Estimates, from a fitted model

The ML-estimated bandgap of RbGaSe2 is roughly 2.7 eV.